Machine-learning estimates, not calculations

1. R-3c Ga2O3(10-11) on I-42d SiO2(001): ML-r2SCAN+rVV10 interface separation energy 1.9 J/m²
2. I4/mcm Zr2Ni (101) on a Fm-3m Ni (111) substrate: ML-r2SCAN+rVV10 interface separation energy 4.3 J/m²
3. I4/mmm Ba2SnO4 (001) on a P21/m ZrSe3 (001) substrate: ML-r2SCAN+rVV10 interface separation energy 0.4 J/m²
4. Co (0001) in contact with matlockite-type BiOCl (001): ML-r2SCAN+rVV10 (remark: this method failed a lab check: a work of adhesion's change between two substrates) work of interfacial separation per unit area 0.5 J/m²
5. Pm-3m HoTl (100) on a P63/mmc Ti (0001) substrate: ML-r2SCAN+rVV10 interface separation energy 3.2 J/m²
6. Pmmn Cu3Al(001) on F-43m GaP(110): ML-r2SCAN+rVV10 (remark: this method failed a lab check: work of separation) interface separation energy 1.5 J/m²
7. Pm-3m CuAu3 (110) on a Cmcm YGe3 (010) substrate: ML-r2SCAN+rVV10 interface separation energy 3 J/m²
8. I4/mmm Bi2O2Se(101) on F-43m GaP(111)B: ML-r2SCAN+rVV10 interface separation energy 1.2 J/m²
9. I41/amd Mo2N (001) on a R-3m LaCuO2 (01-12) substrate: ML-r2SCAN+rVV10 (remark: this method failed a lab check: work of separation) interface separation energy 1.5 J/m²
10. R-3m PtCoO2 (01-12) on a Fm-3m CaF2 (111) substrate: ML-r2SCAN+rVV10 (remark: this method failed a lab check: work of separation) interface separation energy 0.7 J/m²
11. Im-3m Li (100) on a P21 HfZrO4 (001) [ferroelectric hafnia (100)] substrate: ML-r2SCAN+rVV10 (remark: this method failed a lab check: work of separation) interface separation energy 1.7 J/m²
12. CuPd (110) in contact with Ga-terminated 211 MAX-type Ti2GaC (0001): ML-r2SCAN+rVV10 (remark: this method has passed no lab check, and failed one on pairs that react) work of interfacial separation per unit area 3.6 J/m²
13. NiAl (110) in contact with orthorhombic perovskite-type LaGaO3 (120): ML-r2SCAN+rVV10 (remark: this method failed a lab check: a work of adhesion's change between two substrates) work of interfacial separation per unit area 1 J/m²
14. I4/mmm VNi3 (112) on a Fd-3m C (111) substrate: ML-r2SCAN+rVV10 (remark: this method failed a lab check: work of separation) interface separation energy 5.8 J/m²
15. P4/mmm FePt (001) on a Pm-3m MgAu (110) substrate: ML-r2SCAN+rVV10 interface separation energy 3.4 J/m²
16. P-31c Ti3O (0001) on a Pm-3m AuZn (110) substrate: ML-r2SCAN+rVV10 interface separation energy 3.8 J/m²
17. P63/mcm Sc5Ge3 (10-10) on a Fd-3m MgAl2O4 (110) substrate: ML-r2SCAN+rVV10 (remark: this method failed a lab check: work of separation) interface separation energy 2.5 J/m²
18. 4H SiC (0001)B on a R-3m RbDyO2 (0001) substrate: ML-r2SCAN+rVV10 interface separation energy 0.7 J/m²
19. P4/mmm FePt (001) on a Pm-3m LaSn3 (111) substrate: ML-r2SCAN+rVV10 interface separation energy 3.2 J/m²
20. R-3m PdCoO2 (0001) on a Fm-3m Pt (100) substrate: ML-r2SCAN+rVV10 interface separation energy 4.6 J/m²
21. Fd-3m Bi2Ru2O7 (100) on a Pnma HfSi (210) substrate: ML-r2SCAN+rVV10 interface separation energy 2.3 J/m²
22. Cmcm Zr3AlN(001) on Pm-3m RuAl(100): ML-r2SCAN+rVV10 interface separation energy 5.6 J/m²
23. P-62m Pd2Si(10-10) on P63mc GaN(10-10): ML-r2SCAN+rVV10 (remark: this method failed a lab check: work of separation) interface separation energy 2.3 J/m²
24. P4/mbm Mo3B2 (100) on a P-62m TaN (10-10) substrate: ML-r2SCAN+rVV10 interface separation energy 4.5 J/m²